Estimated by a model fitted to DFT

At the ML-r²SCAN+rVV10 level, the hexagonal Sr (10-11)/monoclinic TaAs2 (20-1) interface shows an ideal work of separation of 2.2 J/m^2. At the ML-r²SCAN+rVV10 level, the hexagonal Hf (10-10)/hexagonal CuAlO2 (11-20) interface (remark: this method failed a lab check: work of separation) shows an ideal work of separation of 2.8 J/m^2. At the ML-r²SCAN+rVV10 level, Pnma SrGd2O4(100) on R-3m Ba3Nb2O8(0001) shows an ideal work of separation of 0.8 J/m^2. At the ML-r²SCAN+rVV10 level, the β-MoTe2 (001)/orthorhombic In4Se3 (010) interface (remark: this method failed a lab check: work of separation) shows an ideal work of separation of 0.2 J/m^2. At the ML-r²SCAN+rVV10 level, the MAX-phase Ti2GaN (0001)/tetragonal RbAgO (101) interface (remark: this method failed a lab check: work of separation) shows an ideal work of separation of 3 J/m^2. At the ML-r²SCAN+rVV10 level, the perovskite Ti3AlN (100)/1:2 ordered perovskite Ba3MgNb2O9 (01-11) interface (remark: this method failed a lab check: work of separation) shows an ideal work of separation of 3.3 J/m^2. According to ML-r²SCAN+rVV10, the interface between Y (0001) and wolframite-type InTaO4 (−111) (remark: this method failed a lab check: a work of adhesion's change between two substrates) has an ideal work of separation of 3.6 J/m^2. According to ML-r²SCAN+rVV10, P63/mmc Nb2GaC(0001) on P-3m1 SnS2(0001) (remark: this method failed a lab check: work of separation) has an ideal work of separation of 3.8 J/m^2. According to ML-r²SCAN+rVV10, the hexagonal YSF (10-10)/tetragonal ThOTe (001) interface has an ideal work of separation of 0.3 J/m^2. At the ML-r²SCAN+rVV10 level, the interface between Al (111) and delafossite-type PtCoO2 (11−20) (remark: this method has passed no lab check, and failed one on pairs that react) shows an ideal work of separation of 3.3 J/m^2. At the ML-r²SCAN+rVV10 level, the orthorhombic P (010)/SiO2 (101) [I-42d] interface shows an ideal work of separation of 1 J/m^2. According to ML-r²SCAN+rVV10, P6/mmm LaGa2(0001) on P63/m Si3N4(10-10) (remark: this method failed a lab check: work of separation) has an ideal work of separation of 3 J/m^2. At the ML-r²SCAN+rVV10 level, the tetragonal Pt2Si (101)/β-Co (110) interface shows an ideal work of separation of 3.8 J/m^2. According to ML-r²SCAN+rVV10, the hexagonal WB2 (0001)/AlB2-type ThNi2 (0001) interface has an ideal work of separation of 5.2 J/m^2. According to ML-r²SCAN+rVV10, P-6m2 LiPd(0001) on P63/mcm Hf5Al3N(10-10) has an ideal work of separation of 3.8 J/m^2. According to ML-r²SCAN+rVV10, Fd-3m Si(100) on P-3m1 AgScSe2(10-14) has an ideal work of separation of 1.8 J/m^2.